Q: What does ML-r²SCAN+rVV10 shifted to the HSE06 gap give for Rb<sub>2</sub>ZrCd<sub>2</sub>Sb<sub>2</sub>Te<sub>11</sub> [P3<sub>2</sub>, No. 145]?
A: The refractive index in the long-wavelength limit is 3.3.

Task: estimate the ML-r2SCAN result for In<sub>2</sub>FeAgPd [Cmm2, No. 35].
Answer: imaginary relative permittivity (2nk) at 633 nm 22

Q: What does ML-HSE06 with spin–orbit coupling give for the interface of In<sub>0.3125</sub>Ga<sub>0.6875</sub>As<sub>0.75</sub>Sb<sub>0.25</sub> with InP, strained to InAs<sub>0.375</sub>P<sub>0.625</sub> (001)?
A: The predicted band gap E<sub>g</sub> of In<sub>0.3125</sub>Ga<sub>0.6875</sub>As<sub>0.75</sub>Sb<sub>0.25</sub> is 0.38 eV.

Task: estimate the ML-r²SCAN+rVV10 result for MoCl2F10 [P21/c].
Answer: shear sound velocity 1.4 km/s

Task: estimate the ML-r²SCAN shifted to the HSE06 gap result for Rb2Na2SnGeF12 [Pm].
Answer: refractive index n<sub>c</sub> at 589 nm 1.4

Task: estimate the ML-r²SCAN+rVV10 result for ZnRh<sub>2</sub>SiS<sub>6</sub> [I4<sub>1</sub>/amd, No. 141] (at 300 K).
Answer: percentage of lattice thermal conductivity from wave-like tunnelling 1

Task: estimate the ML-r2SCAN result for K<sub>2</sub>Si<sub>2</sub>O<sub>5</sub> [C2/c, No. 15].
Answer: ρ<sub>calc</sub> 2.5 g/cm3

Q: What does ML-r²SCAN shifted to the HSE06 gap give for ZrSn<sub>3</sub>O<sub>8</sub> [Immm, No. 71]?
A: The long-wavelength birefringence is 0.11.

Q: What does ML-r²SCAN shifted to the HSE06 gap give for Rb2Pa2O5F2 [I4/mmm]?
A: The linear absorption coefficient (direct transitions, 589 nm) is 0 per μm.

Q: What does ML-r2SCAN give for Ag<sub>3</sub>CuGa<sub>12</sub> [P4/mmm, No. 123]?
A: The bulk resistivity times mean free path along the axis where the product is largest is 10 ×10⁻¹⁶ Ω m².

Task: estimate the ML-r2SCAN result for Rb<sub>3</sub>KPtO<sub>4</sub> [P-1, No. 2].
Answer: predicted E<sub>g</sub> (direct) 0.5 eV

Task: estimate the ML-r2SCAN result for Hf<sub>2</sub>Ta<sub>3</sub>GaW<sub>6</sub> [R3m, No. 160].
Answer: minimum unscreened plasma energy over polarizations 3.1 eV